# Machine-learning estimates for materials that may not exist

compound & space group & functional & enthalpy of formation [eV per atom] \\
\hline
C$_{3}$H$_{3}$LiMnO$_{6}$ & P2$_{1}$3 & ML-r²SCAN+U & -1.3 \\